Calculated results with some random noise added

Compound; Symmetry; System; Theory; Remark; Result
c-BN; -; Mg–vacancy complex (MgB–VN); approximate hybrid DFT (HSE06); v_N can rearrange into a lower defect; binding energy (positive if they attract) (Mg_B(-1) + v_N(0) → Mg_B–v_N(-1)) 3.3 eV
Si; -; Ge–H complex (Ge_Si–H_i); approximate hybrid DFT (HSE06); -; transition level above valence band (+1/-1) 0.59 eV
ferroelectric orthorhombic HfO2; -; Sc–Sc complex (ScHf–ScHf); approximate hybrid DFT (HSE06); -; transition level above valence band (0/-2) 1.13 eV
bixbyite Y2O3; -; F–Ge complex (FO–GeY); approximate hybrid DFT (HSE06); -; transition level above valence band (+2/0) 3.15 eV
Al2O3; R-3c; Zr migration by the interstitial mechanism, corundum, charge +2; approximate DFT (r2SCAN); -; migration barrier (along [0 0 1]) 2.82 eV
SiO2; P3221; vacancy-mediated S diffusion on the O sublattice, α-quartz, q=0; approximate hybrid DFT (HSE06); At the highest saddle the closed shell isn't the lowest electronic state; migration barrier (along [0 0 1]) 5.45 eV
GaP; -; diffusion of interstitial N, q=-1; approximate DFT (r2SCAN); -; migration barrier (in all three dimensions) 1.92 eV
β-Ga2O3; C2/m; Hf–Li complex (HfGa–LiGa); approximate hybrid DFT (HSE06); -; transition level above valence band (0/-1) 0.88 eV
3C-SiC; F-43m; P–H complex (P_Si–H_i); approximate hybrid DFT (HSE06); -; transition level below conduction band (+2/0) 0.96 eV
bixbyite In2O3; Ia-3; Hf on In's site next to Zr on In's site; approximate hybrid DFT (HSE06); -; binding energy (positive if they attract) (Hf_In(+1) + Zr_In(+1) → Hf_In–Zr_In(+2)) -0.26 eV
cubic Sc2O3; -; F–vacancy complex (FO–VSc); approximate hybrid DFT (HSE06); at or just beyond a band edge in HSE06; transition level above valence band (-2/-4) 6.37 eV
ZnGaInO4; P2/m; Ga–Si complex (GaZn–SiGa), an ordered alloy; approximate hybrid DFT (HSE06); -; binding energy (positive if they attract) (Ga_Zn(+1) + Si_Ga(+1) → Ga_Zn–Si_Ga(+2)) -0.09 eV
diamond-cubic Ge; Fd-3m; C on Ge's site next to interstitial O; approximate hybrid DFT (HSE06); -; binding energy (positive if they attract) (between neutral defects) 1.02 eV
MgO; Fm-3m; F on O's site next to interstitial H; approximate hybrid DFT (HSE06); -; binding energy (positive if they attract) (F_O(+1) + H_i(-1) → F_O–H_i(0)) 1.68 eV
monoclinic ZrO2; P21/c; C on O's site next to Si on Zr's site; approximate hybrid DFT (HSE06); -; transition level above valence band (+2/-2) 3.52 eV
rhombohedral AlLaO3; R-3c; Ca–Hf complex (CaLa–HfAl); approximate hybrid DFT (HSE06); -; binding energy (positive if they attract) (Fermi level at the valence band's top) 0.31 eV
GaN; -; Fe–O complex (FeGa–ON); approximate hybrid DFT (HSE06); -; binding energy (positive if they attract) (Fe_Ga(-1) + O_N(+1) → Fe_Ga–O_N(0)) 1.37 eV
AlN; -; C–vacancy complex (CN–VAl); approximate hybrid DFT (HSE06); "C_N–v_Al(-4) may not be converged; C_N–v_Al can rearrange into a lower defect"; transition level below conduction band (-3/-4) 0.78 eV
CdTe; -; diffusion of interstitial N, q=+1, unpaired electrons: 2; approximate DFT (r2SCAN); -; migration barrier (in all three dimensions) 1.21 eV
GaAs; -; B–Si complex (BGa–SiGa); approximate hybrid DFT (HSE06); -; binding energy (positive if they attract) (B_Ga(0) + Si_Ga(+1) → B_Ga–Si_Ga(+1)) -0.36 eV
cubic ZnS; -; Ag–Na complex (AgZn–NaZn); approximate hybrid DFT (HSE06); -; transition level above valence band (-1/-2) 1.57 eV
alpha-quartz GeO2; P3121; P on Ge's site next to a vacancy of O; approximate hybrid DFT (HSE06); the host may rearrange around P_Ge(-1); binding energy (positive if they attract) (P_Ge(-1) + v_O(0) → P_Ge–v_O(-1)) -0.18 eV
zinc-blende InP; F-43m; Sn on In's site next to a vacancy of In; approximate hybrid DFT (HSE06); Sn_In–v_In can rearrange into a lower defect; transition level above valence band (-1/-2) 1.27 eV
C; Fd-3m; diffusion of interstitial Hf, diamond-cubic, q=0; approximate hybrid DFT (HSE06); -; migration barrier (in all three dimensions) 3.29 eV